Learned estimates of DFT results:

* In0.25Ga0.75As/Al0.875Ga0.125As0.125P0.875 on In0.535Al0.465As(110): ML-HSE06 + SOC (remark: this method failed a lab check) valence band offset (In0.25Ga0.75As relative to Al0.875Ga0.125As0.125P0.875) 0.61 eV
* InAs/Al0.0625Ga0.9375P0.125Sb0.875 on GaSb(001): ML-HSE06 + SOC (remark: this method failed a lab check) valence band offset (InAs relative to Al0.0625Ga0.9375P0.125Sb0.875) -0.51 eV